Compound, Space group, Case, Functional, Remark, Result
Na3Bi2, C2/c, (11-1) surface, ML-r²SCAN+rVV10, -, E_vac − E_F 3.13 eV
amorphous Sn34Nb31Zn25Mg10 oxide, -, -, ML-r²SCAN+rVV10, a learned potential made the glass, mass density ρ_m 5.53 g/cm³
Mn4Te3, "R-3m, #166", "Mn–Te antisite pair, charge: 0", ML-r²SCAN+rVV10, -, close anti-site pair energy 4.36 eV
Rb5SnP3, "P-6c2, #188", "(11-22)-oriented surface, from the bulk band edges", ML-r²SCAN+rVV10, -, ionization energy 2.23 eV
SrCo2Al9, "P6/mmm, #191", (21-32)-oriented surface, ML-RPBE, -, RPBE adsorption energy of H -0.48 eV
CoSe4, "Pmna, #53", -, ML-r²SCAN, -, ΔH_f -0.11 eV/atom
Zn2Ga4Sn2SiO14, "P21, #4", -, ML-HSE, -, ΔH_f -1.92 eV/atom
Li14Th5Te7H29N11, "P1, #1", -, ML-r²SCAN, -, predicted band-gap energy 2.32 eV
Sc20Si7SnTeAs7, Cmce, -, ML-r²SCAN, -, ΔH_f -1.14 eV/atom
ZnSiO3, R-3, Li on Zn's site, ML-r²SCAN with HSE06 band edges, further charges may be stable, (0/-1) level relative to the valence band maximum 1.04 eV
glassy Bi20.1Ga16Pb4.9O59, -, -, ML-r²SCAN with HSE06's shift, a learned potential made the glass; this method failed a lab check, predicted Tauc gap energy E_T 3.30 eV
ZnAl2GeN4, "I-42m, #121", Co_Al, ML-HSE, further charges may be stable, (+1/0) level relative to the valence band maximum 0.47 eV